Machine-learning estimates, not calculations

Q: What does ML-predicted hybrid DFT (HSE06) give for the Mg–P complex (Mg_Si–P_N) in β-Si₃N₄ in P6₃/m, #176?
A: The binding energy Eb for Fermi level in the middle of the gap (positive if bound) is -0.2 eV.

Task: estimate the surrogate hybrid DFT (HSE06) result for the S–Y complex (S_C–Y_C) in 4H-SiC.
Answer: binding energy Eb for S_C⁺¹ + Y_C⁻¹ ⇌ (S_C-Y_C)⁰ (positive if bound) 0.7 eV

Q: What does surrogate hybrid DFT (HSE06) give for the Fe–Nb complex (Fe_La–Nb_La) in hexagonal La₂O₃ (remark: shallow levels aren't counted)?
A: The (+2/+1) CTL above the VBM is 2.48 eV.

Q: What does ML-predicted hybrid DFT (HSE06) give for the Mg–P complex (Mg_Ga–P_Ga) in beta-Ga₂O₃ in C2/m, #12 (remark: shallow levels aren't counted)?
A: The (+1/−1) CTL above the VBM is 4.07 eV.

Q: What does ML-DFT (r2SCAN) give for S interstitial migration in zircon-type ZrSiO₄ (neutral)?
A: The migration barrier is 0.49 eV.

Q: What does surrogate DFT (r2SCAN) give for Ag interstitial migration in tetragonal ZrO₂ (+2 charge state)?
A: The migration barrier is 1.93 eV.

Q: What does surrogate hybrid DFT (HSE06) give for the K–W complex (K_Y–W_Y) in C-type Y₂O₃?
A: The binding energy Eb for K_Y⁻² + W_Y⁰ ⇌ (K_Y-W_Y)⁻² (positive if bound) is 0.36 eV.

Task: estimate the surrogate hybrid DFT (HSE06) result for the S–Ni complex (S_O–Niᵢ) in monoclinic HfO₂.
Answer: binding energy Eb for S_O⁰ + Niᵢ⁻² ⇌ (S_O-Niᵢ)⁻² (positive if bound) 0.88 eV

Task: estimate the ML-hybrid DFT (HSE06) result for Cd interstitial migration in Ge (neutral).
Answer: migration barrier 0.84 eV

Task: estimate the estimated hybrid DFT (HSE06) result for the W–Mn complex (W_Al–Mnᵢ) in AlN.
Answer: binding energy Eb for W_Al⁻¹ + Mnᵢ⁰ ⇌ (W_Al-Mnᵢ)⁻¹ (positive if bound) 1.53 eV

Task: estimate the ML-predicted hybrid DFT (HSE06) result for the O–Pt complex (O_Si–Pt_Si) in Si (remark: shallow levels aren't counted).
Answer: acceptor ionization energy (0/−1) 0.87 eV

Task: estimate the ML-estimated DFT (r2SCAN) result for the P–vacancy pair moving on the O sublattice in α-quartz SiO₂ (-1 charge state).
Answer: migration barrier 4.73 eV

Task: estimate the estimated hybrid DFT (HSE06) result for the Ga–Zr complex (Ga_Ca–Zr_Ca) in CaF₂ in Fm3̄m, #225.
Answer: binding energy Eb for Fermi level in the middle of the gap (positive if bound) -0.31 eV

Q: What does ML-estimated hybrid DFT (HSE06) give for S on As's site next to interstitial Cu in cubic BAs in F-43m?
A: The binding energy Eb for S_As⁺¹ + Cuᵢ⁺¹ ⇌ (S_As-Cuᵢ)⁺² (positive if bound) is -0.44 eV.

Task: estimate the ML-predicted hybrid DFT (HSE06) result for the Ba–N complex (Ba_Mo–N_S) in 2H-MoS₂ in P6₃/mmc, #194 (remark: shallow levels aren't counted).
Answer: acceptor ionization energy (0/−1) 0.35 eV

Task: estimate the ML-predicted hybrid DFT (HSE06) result for Ni on Ga's site next to interstitial C in zinc-blende GaAs in F-43m (remark: shallow levels aren't counted).
Answer: acceptor ionization energy (0/−1) 0.61 eV